{"compound": "ScNaSe2", "space_group": "R-3m", "method": "ML-r2SCAN", "high-frequency dielectric constant ε_∞": 6.2}
{"compound": "Sc2(CN2)3 (scandium carbodiimide)", "space_group": "R-3c", "method": "ML-r2SCAN", "high-frequency dielectric constant ε_∞": 4.2}
{"compound": "SiAsSe3", "space_group": "R-3", "method": "ML-r2SCAN", "high-frequency dielectric constant ε_∞": 8}
{"compound": "ScLu3Ca2Te8", "space_group": "P21", "method": "ML-r2SCAN and r2SCAN+rVV10", "high-frequency dielectric constant ε_∞": 7.8}
{"compound": "WCaSr2O6", "space_group": "I4/m", "method": "ML-r2SCAN", "r2SCAN electronic dielectric constant": 4.0}
{"compound": "SrSeF6", "space_group": "Fm-3m", "method": "ML-r2SCAN", "high-frequency dielectric constant ε_∞": 2.1}
{"compound": "C10H10N4O", "space_group": "P-1", "method": "ML-r2SCAN and r2SCAN+rVV10", "high-frequency dielectric constant ε_∞": 3.0}
{"compound": "Ca2MnF6", "space_group": "P42/mnm", "method": "ML-r2SCAN+U and HSE06", "high-frequency dielectric constant ε_∞": 2.0}